None of the values below was calculated or measured; each is a machine-learned estimate of what the named method would yield. Some random noise has been added.

Applied to the silver-manganese pair (Ag_i–Mn_i) in anatase titania (I41/amd), estimated HSE06 hybrid DFT gives the binding energy (positive if they attract) (between neutral defects) as 0.3 eV.
If you need the bulk-to-interface transfer energy (dopant energy at the best interface site minus that in the semiconductor) for Zr2Si on Ge(111) with the Ru interstitial at the interface (remark: an idealized interface), estimated r2SCAN meta-GGA gives about -3.5 eV.
The estimated HSE06 hybrid DFT number for the attachment energy (one extra neutral interstitial joining a neutral cluster, positive if bound) of an interstitial Pd atom held at a vacant site bordered by one Mg in substitutional positions in germanium (Ge) is 2.5 eV.
For the Sn-on-Si substitution at the interface of V3Sn on Si(111) (remark: an idealized interface), we find the estimated r2SCAN meta-GGA segregation energy (dopant energy at the best interface site minus that inside the semiconductor) to be -0.51 eV.
Going by estimated r2SCAN meta-GGA, the segregation energy (dopant energy at the best interface site minus that inside the semiconductor) for C at an interstitial site located at the SiGe(100)/ZrGe2 boundary (remark: an idealized interface) should be -2.0 eV.
[estimated r2SCAN meta-GGA] The best-site segregation energy for an extra F atom between lattice sites located at the Si(111)/V3Pd boundary (remark: an idealized interface) is -1.8 eV.
Within estimated HSE06 hybrid DFT, the association energy for neutral pair from neutral constituents (positive if bound) for substitutional rhenium on the silicon site complexed with substitutional bromine on the oxygen site in zirconium(IV) silicate (#141) comes to 4.9 eV.
The work of adhesion (energy per area to part the interface into relaxed surfaces, leaving the impurity where the energy is lower) that estimated r2SCAN+rVV10 assigns to the Cu(111)/TaN-terminated ε-TaN-type TaN(11-21) interface after the addition of 1.3e15 atoms/cm² of Cl (remark: this method has passed no lab check, and failed one on pairs that react) is 2.01 J/m^2.
With exchange and correlation described by estimated r2SCAN meta-GGA, the solute segregation energy (energy with the dopant at its preferred interface site less that with it in the semiconductor) for N on a host lattice site at the plane of contact between Mo3Ge (A15) and Ge(110) (remark: an idealized interface) is -2.1 eV.
Evaluating the incremental binding energy (separate cluster and interstitial minus the combined complex, all neutral) for α-germanium containing Co at an interstitial site attached to a dopant-vacancy complex of composition Sn4V with estimated HSE06 hybrid DFT gives 1.9 eV.
As for the beryllium–antimony complex (Be_Y–Sb_O) in cubic yttrium oxide, the binding energy (neutral defects, isolated defects minus complex) with estimated HSE06 hybrid DFT comes out at 3.3 eV.
If you need the bulk-to-interface segregation energy for Nb at an interstitial site at an interface site in the Tl (hcp)/SiGe(110) stack (remark: an idealized interface), estimated r2SCAN meta-GGA gives about -1.9 eV.
Evaluating the segregation energy per atom (most stable interface position minus a position inside the semiconductor) for an extra Ru atom between lattice sites where a-Zr0.9Y0.1O1.95 meets Si(100) (remark: an idealized interface; a learned potential made the glass) with estimated r2SCAN meta-GGA gives -0.29 eV.
Checked the estimated r2SCAN meta-GGA dopant segregation energy (positive if the dopant prefers the semiconductor interior to every interface site) for the a-Sn0.6Zn0.4O1.6/Si(100) heterointerface hosting a single Mo interstitial (remark: an idealized interface; a learned potential made the glass) and got 0.30 eV.
For one In atom in place of a host Ge atom sitting between the La2Ni3 (relaxed from COD 1540869) film and the Ge(110) surface (remark: an idealized interface), the estimated r2SCAN meta-GGA interface segregation energy (referenced to the dopant inside the semiconductor, negative if the best interface site attracts it) is about -0.6 eV.
The estimated HSE06 hybrid DFT number for the binding energy Eb (neutral pair from neutral constituents, isolated defects minus complex) of Bi on N's site next to interstitial W in wurtzite GaN (P63mc) is 1.4 eV.
